{"formula": "orthorhombic LiCo₂Ni₅", "sg": "Fmm2", "xc": "ML-r2SCAN meta-GGA", "remark": "probably metallic, and in good metals electrons carry most of the heat", "minimal lattice thermal conductivity (k_min) [W m⁻¹ K⁻¹]": 1.39}
{"formula": "Pd3W5", "sg": "Cmmm", "xc": "ML-r2SCAN meta-GGA", "luminous transmittance of a 10 nm thick film [%]": 15.5}
{"formula": "orthorhombic CuGeTe", "sg": "Pca2₁", "xc": "ML-r2SCAN meta-GGA", "imaginary part of the interband dielectric function at 2 eV": 25.5}
{"formula": "trigonal Ba₆Sr₂Ag₁₀Pt₃", "sg": "P3m1", "xc": "ML-r2SCAN+rVV10", "reflectance at the local minimum of the reflection spectrum [%]": 38.7}
{"formula": "rhombohedral Fe₂(SO₄)₃", "case": "at 300 K", "xc": "ML-r2SCAN+U", "percentage contribution of four-phonon processes to the scattering of heat-carrying phonons": 37.3}
{"formula": "rhombohedral Ge₁₃Te₁₀Se₃", "sg": "R3", "xc": "ML-r2SCAN+rVV10", "V/N [Å3/atom]": 26.7}
{"formula": "tetragonal PrOCl", "sg": "P4/nmm", "case": "antisite O on the Cl sublattice (O_Cl), in the growth that favours it most", "xc": "ML-r2SCAN+rVV10 with HSE06 band edges", "remark": "further charges may be stable", "E_f(q = 0, EF = E_VBM) [eV]": 1.84}
{"formula": "RaNiN", "sg": "P4/nmm", "xc": "ML-r2SCAN+rVV10", "magnetic moment [μ_B/atom]": 0.001}